A fitted model's guesses for possibly hypothetical materials (not calculations)

## amorphous 52ZrO2·36TiO2·12HfO2
ML-r2SCAN with HSE06's shift results
remark: a learned potential made the glass; this method failed a lab check
predicted optical gap E_opt from Tauc extrapolation: 4.31 eV

## SrCa7Sb3BrCl6 (C2), (31-1) surface
ML-r2SCAN+rVV10 results
ionisation energy: 4.07 eV

## RbCsSb3H9 (No. 19)
ML-HSE06 results
predicted E_gap: 2.89 eV

## Ni2B/ZnTe (001)
ML-r2SCAN with HSE06 band edges results
remark: this method failed a lab check
electron barrier height: 1.35 eV

## amorphous SiO2/HfO2 with an oxide layer of 50% Ba and 50% Ca
ML-r2SCAN results
remark: a learned potential made the glass; this method failed a lab check; the HfO2 is largely crystalline
threshold voltage shift: -1.181 V

## Ni3Zr (01-12) (No. 166)
ML-r2SCAN results
E_vac − EF: 4.29 eV

## C12H28Bi2O4Pd (No. 2)
ML-r2SCAN+rVV10 results
predicted E_gap: 3.07 eV

## AlAg3Y4 (0 0 1) (No. 25)
ML-r2SCAN results
E_vac − EF: 3.00 eV

## CaGeN2 (100) [I-42d]/SiO2 (110) [I-42d] junction, fit 2
ML-r2SCAN+rVV10 results
remark: this method failed a lab check
work of separation W_sep: 2.85 J/m2

## FeSi4 (P4/mmm), (001) surface
ML-r2SCAN results
E_vac − EF: 4.84 eV

## crystalline PtW/a-HfO2 stack
ML-r2SCAN results
remark: a learned potential made the glass; this method failed a lab check
effective workfunction Φ_eff: 4.50 eV

## BaSb2F12 (barium hexafluoroantimonate) (No. 2), O_F
ML-HSE06 results
remark: further charges may be stable
ε(0/1−) − Ev: 4.25 eV